Machine-learning estimates, not calculations

formula	method	remark	result
Pm-3m Sc3InN(100) on P63/mmc Os(0001)	ML-predicted r2SCAN+rVV10	-	work of interfacial separation 3.75 J/m²
Im-3m W(100) on P4/mmm K2PdCl4(001)	ML-predicted r2SCAN+rVV10	this method failed a lab check: work of separation	work of interfacial separation 2.14 J/m²
Ti<sub>2</sub>N (111) [P4<sub>2</sub>/mnm]/MoC (10-10) [P-6m2] stack	ML-predicted r2SCAN+rVV10	-	work of interfacial separation 5.25 J/m²
TaVO<sub>5</sub> (101) [Pnma]/TiO<sub>2</sub> (101) [I4<sub>1</sub>/amd] stack	ML-predicted r2SCAN+rVV10	-	work of interfacial separation 0.44 J/m²
RbTbSe<sub>2</sub> (10-14) [R-3m]/BaCu<sub>2</sub>Se<sub>2</sub> (001) [Pnma] stack	ML-predicted r2SCAN+rVV10	-	work of interfacial separation 1.12 J/m²
P-3m1 Zr5Te6(11-20) on Pm-3m TmAu(100)	ML-predicted r2SCAN+rVV10	-	work of interfacial separation 2.06 J/m²
P4/mmm MnPt(110) on Pnma LaCrO3(110)	ML-predicted r2SCAN+rVV10	this method failed a lab check: work of separation	work of interfacial separation 1.67 J/m²
YGa<sub>2</sub> (11-20) [P6/mmm]/PtSi (101) [Pnma] stack	ML-predicted r2SCAN+rVV10	-	work of interfacial separation 2.73 J/m²
MoN (10-11) [P6<sub>3</sub>mc]/Pd<sub>2</sub>B (101) [Pnnm] stack	ML-predicted r2SCAN+rVV10	-	work of interfacial separation 2.56 J/m²
DyH<sub>2</sub> (111) [Fm-3m]/KO (110) [Cmce] stack	ML-predicted r2SCAN+rVV10	this method failed a lab check: work of separation	work of interfacial separation 1.33 J/m²
Ta<sub>5</sub>B<sub>6</sub> (010) [Cmmm]/Ca<sub>2</sub>AsI (10-14) [R-3m] stack	ML-predicted r2SCAN+rVV10	this method failed a lab check: work of separation	work of interfacial separation 1.38 J/m²
Be (0001)/CaCO<sub>3</sub> (10−14)	ML-predicted r2SCAN+rVV10	this method failed a lab check: a work of adhesion's change between two substrates	work of separation (WoS) 0.68 J/m²